Estimated by a model fitted to DFT

Fd-3m ZnGa2O4(100) on F-43m InAs(110) / ML-estimated r²SCAN+rVV10 / work of separation 1.11 J m⁻²
MnPt(101) [P4/mmm]/NaCl(100) [Fm$\bar{3}$m] interface / ML-estimated r²SCAN+rVV10 (remark: this method failed a lab check: work of separation) / work of separation 0.43 J m⁻²
Pt$_3$Sn(111)/TaB(101) stack / ML-estimated r²SCAN+rVV10 (remark: this method has passed no lab check, and failed one on pairs that react) / work of separation 3.9 J m⁻²
NbSi$_2$(10$\bar{1}$0) [P6$_2$22]/NbIr$_3$(110) [Pm$\bar{3}$m] interface / ML-estimated r²SCAN+rVV10 / work of separation 5.59 J m⁻²
TiH$_2$(101) [I4/mmm]/V(110) [Im$\bar{3}$m] interface / ML-estimated r²SCAN+rVV10 / work of separation 3.76 J m⁻²
Nb$_2$AlC(0001) [P6$_3$/mmc]/Si(100) [Fd$\bar{3}$m] interface / ML-estimated r²SCAN+rVV10 (remark: this method failed a lab check: work of separation) / work of separation 3.94 J m⁻²
HfSi(001) [Pnma]/NdSb(100) [Fm$\bar{3}$m] interface / ML-estimated r²SCAN+rVV10 / work of separation 1.41 J m⁻²
PtIn$_2$(111) [Fm$\bar{3}$m]/Mg(0001) [P6$_3$/mmc] interface / ML-estimated r²SCAN+rVV10 / work of separation 1.48 J m⁻²
Li(110)/rutile-structured TiO$_2$(100) stack / ML-estimated r²SCAN+rVV10 (remark: this method failed a lab check: a work of adhesion's change between two substrates) / work of separation 1.81 J m⁻²
Im-3m Ta(110) on P6222 NbGe2(10-10) / ML-estimated r²SCAN+rVV10 / work of separation 3.72 J m⁻²
NbIr(100) [P4/mmm]/YSi$_2$(001) [I4$_1$/amd] interface / ML-estimated r²SCAN+rVV10 / work of separation 4.67 J m⁻²
TiAl(101) [P4/mmm]/ScRh$_3$(100) [Pm$\bar{3}$m] interface / ML-estimated r²SCAN+rVV10 / work of separation 5.26 J m⁻²